Machine-learning estimates, not calculations

Within ML-predicted HSE06, the 1NN complex of N substituting for O with a vacant O site in HfO2 (space group Pca21) (remark: shallow levels aren't counted) is found to have a transition level above valence band (-1/-3) of 5.55 eV.
B in place of one Ga atom next to Fe in place of one Ga atom in β-Ga2O3 was studied in ML-estimated HSE06 (remark: shallow levels aren't counted), where its position of the +1/0 level above the VBM equals 0.8 eV.
Within ML-HSE06, Ga on Hf's site next to Zn on Hf's site in HfZrO4 (space group Pc) (an ordered alloy) (remark: shallow levels aren't counted) is found to have a thermodynamic +2/+1 level above the valence band of 0.36 eV.
Si occupying one Al site directly beside a single Li atom replacing Al in α-Al2O3 was studied in surrogate HSE06 (remark: shallow levels aren't counted), where its -1/-3 thermodynamic level (from VBM) equals 7.77 eV.